This document contains no calculations or measurements, only machine-learned estimates of what each named method would give. Some random noise has been added.

With exchange and correlation described by ML-predicted HSE06, the E_bind (positive = bound) for neutral pair from neutral constituents for P at the Si position complexed with Zr at the Ge position in zinc blende SiGe (an ordered alloy) is 1.2 eV.
ML-predicted HSE06 trap binding energy (last interstitial only, all species neutral, positive if trapped) for the Cr_i defect held at a cluster of four Zn substituted next to a vacancy in diamond-cubic Ge (Fd-3m): 2.05 eV.
What does ML-predicted HSE06 give for the Eb (neutral defects, positive = bound) of a nearest-neighbor Fe(Si)–Au(Si) pair in zincblende SiGe (ordered alloy structure)? 0.45 eV.
For a vacant site bordered by three C in substitutional positions in diamond cubic Si after capturing an interstitial Pt atom, we find the ML-predicted HSE06 trap binding energy (last interstitial only, all species neutral, positive if trapped) to be 2.98 eV.
Q: What is the ML-predicted HSE06 total binding energy (fully separated minus clustered, neutral charge states throughout) for a vacancy decorated with three Sb and one Al on adjacent substitutional sites in diamond cubic Si (#227)? A: 6.21 eV.
Result for a vacancy with three Be and one S on neighbouring lattice sites in Si-I (remark: all defects neutral), ML-predicted HSE06 level, total cluster binding energy: 7.32 eV.
Using ML-predicted HSE06, we find that the interstitial trapping energy for a single Li interstitial trapped by a vacancy whose nearest neighbours include three N in diamond cubic Si (Fd-3m) (remark: all defects neutral) is 2.2 eV.
The ML-predicted HSE06 number for the pair binding energy (positive if bound) for neutral pair from neutral constituents of the P-Fe pair (P_Si–Fe_i) in silicon is 0.6 eV.
The value we adopt for the ML-predicted HSE06 binding energy (neutral pair from neutral constituents, > 0 is attractive) of the Co(Ge)–Na(Si) complex in zincblende Si0.5Ge0.5 (F-43m, no. 216, an ordered alloy) is 1.6 eV.
The binding energy of the complex (neutral defects, isolated defects minus complex) for the complex formed by substitutional aluminum and substitutional rhenium in α-germanium, according to ML-predicted HSE06, is about 0.4 eV.
Note on the C–Ru complex (C(Ge)–Ru(i)) in zinc blende Si0.5Ge0.5 (F-43m, cubic, ordered arrangement of the alloy atoms): binding energy (positive if they attract) (between neutral defects) with ML-predicted HSE06 is 0.4 eV.
This section concerns the Ca_{Ge}–Cd_{Ge} center in diamond-cubic germanium, whose complex binding energy for neutral defects (energy released on pairing) in ML-predicted HSE06 is 1.4 eV.
Entry for Fe on Si's site next to Ta on Si's site in diamond cubic Si (Fd-3m): ML-predicted HSE06 E_b (positive means attraction) for neutral pair from neutral constituents = about 2.4 eV.
Entry for the defect in Si made by adding the Ta interstitial to a complex of one vacancy and four Sb on adjoining lattice sites: ML-predicted HSE06 trap binding energy (last interstitial only, all species neutral, positive if trapped) = 1.3 eV.
The ML-predicted HSE06 binding energy (positive if they attract) (between neutral defects) for Ga on Si's site next to interstitial Zr in diamond cubic Si (Fd-3m) is 1.8 eV.
Density functional theory with ML-predicted HSE06 puts the Eb for neutral pair from neutral constituents (> 0 is attractive) for a substitutional Mg atom neighboring a substitutional C atom in α-germanium at 1.2 eV.
Question: For a vacant site bordered by one As and two Se in substitutional positions in diamond cubic Si (Fd-3m) (remark: all defects neutral), what is the total binding energy in ML-predicted HSE06? Answer: about 7.03 eV.
